Surrogate-model predictions

## monoclinic HfO2, W at a Hf site beside a Ta_Hf substitution
surrogate HSE06 results
binding energy of the complex formed via Ta_Hf(+1) + W_Hf(+1) → Ta_Hf–W_Hf(+2): -0.12 eV